Surrogate-model predictions

With ML-predicted r2SCAN+rVV10, we obtain for the MgWO4 (010)–Sb (0001) interface (remark: this method failed a lab check: a work of adhesion's change between two substrates) an ideal work of separation (W_sep) of 0.3 J m-2.

With ML-predicted r2SCAN+rVV10, we obtain for rhombohedral RhF3 (0001) with a face-centered cubic Pt (111) overlayer (remark: this method failed a lab check: work of separation) a separation work of 1.9 J m-2.

Calculations on hexagonal Cd (0001) with an α-Co2Si (001) overlayer with ML-predicted r2SCAN+rVV10 yield a separation work of 2 J m-2.

Calculations on the NbC (110)–TiAl (101) interface with ML-predicted r2SCAN+rVV10 (remark: this method has passed no lab check, and failed one on pairs that react) yield an ideal work of separation (W_sep) of 4.1 J m-2.

With ML-predicted r2SCAN+rVV10, we obtain for hexagonal V2AlC (0001) with a rhombohedral Bi (01-12) overlayer a separation work of 2.9 J m-2.

With ML-predicted r2SCAN+rVV10, we obtain for fcc Cu (110) with a trigonal HfTe2 (0001) overlayer a separation work of 1.1 J m-2.

With ML-predicted r2SCAN+rVV10, we obtain for the NiSi (111)–CuZn (110) interface (remark: this method has passed no lab check, and failed one on pairs that react) an ideal work of separation (W_sep) of 2.9 J m-2.

With ML-predicted r2SCAN+rVV10, we obtain for P-62m TaN(10-10) on P42/nmc ZrO2(100) (remark: this method failed a lab check: work of separation) a separation work of 3.3 J m-2.

With ML-predicted r2SCAN+rVV10, we obtain for P42/mnm MoO2(100) on R-3m PdCoO2(01-15) a separation work of 1.5 J m-2.

Calculations on tetragonal BaSrTi2O6 (110) [perovskite (100)] with a trigonal SiTe2 (01-11) overlayer with ML-predicted r2SCAN+rVV10 (remark: this method failed a lab check: work of separation) yield a separation work of 0.5 J m-2.

Calculations on Cmcm BaPd(010) on I4/mmm Gd2BiO2(101) with ML-predicted r2SCAN+rVV10 yield a separation work of 1 J m-2.

Calculations on monoclinic MgGeO3 (110) with a tetragonal Y2BiO2 (103) overlayer with ML-predicted r2SCAN+rVV10 (remark: this method failed a lab check: work of separation) yield a separation work of 1.3 J m-2.

With ML-predicted r2SCAN+rVV10, we obtain for orthorhombic BaPd (010) with a MgCu2-type YPt2 (110) overlayer a separation work of 2 J m-2.

With ML-predicted r2SCAN+rVV10, we obtain for cubic ZnSe2 (110) with a cubic Fe (110) overlayer (remark: this method failed a lab check: work of separation) a separation work of 2.3 J m-2.

Calculations on the WB (112)–Ba (110) interface with ML-predicted r2SCAN+rVV10 (remark: this method has passed no lab check, and failed one on pairs that react) yield an ideal work of separation (W_sep) of 2.1 J m-2.

Calculations on orthorhombic ZrSi (001) with a rhombohedral Bi3Se4 (0001) overlayer with ML-predicted r2SCAN+rVV10 yield a separation work of 1.6 J m-2.

Calculations on Pm-3n Nb3Sn(100) on Pm-3m PdCu3(100) with ML-predicted r2SCAN+rVV10 yield a separation work of 3.6 J m-2.

With ML-predicted r2SCAN+rVV10, we obtain for matlockite-type BaHCl (001) with a tetragonal TiAl (001) overlayer (remark: this method failed a lab check: work of separation) a separation work of 0.7 J m-2.

Calculations on cubic Mg2Sn (110) with a cubic perovskite KMgH3 (110) overlayer with ML-predicted r2SCAN+rVV10 yield a separation work of 1.1 J m-2.

Calculations on Fe(110) on HfN(001) (rock salt structure) with ML-predicted r2SCAN+rVV10 (remark: this method has passed no lab check, and failed one on pairs that react) yield an ideal work of separation (W_sep) of 3.1 J m-2.

With ML-predicted r2SCAN+rVV10, we obtain for orthorhombic K2Se3 (110) with a tetragonal Bi2O2Se (101) overlayer a separation work of 0.4 J m-2.

With ML-predicted r2SCAN+rVV10, we obtain for orthorhombic Ba2In2O5 (100) with an orthorhombic V2MoO8 (010) overlayer a separation work of 2.1 J m-2.

With ML-predicted r2SCAN+rVV10, we obtain for Fm-3m PaN(111) on Fd-3m Si(111) (remark: this method failed a lab check: work of separation) a separation work of 3.1 J m-2.

With ML-predicted r2SCAN+rVV10, we obtain for monoclinic ScTaO4 (010) with a cubic PbF2 (111) overlayer a separation work of 1 J m-2.